Estimates, from a fitted model

Each compound, then its ML-estimated band gap E_g [eV]
KCaBr₃ = 6.34
Ge₂Cu₅S₇ = 1.33
CaV₂SeO₈ = 2.65
In4GeSe4 = 1.31
AgZnSe₄CuSn = 1.00
MnS₃F = 2.29
Mn₀.₄Ru₀.₆O₂ = 0.42
RbGaCl₃ = 4.49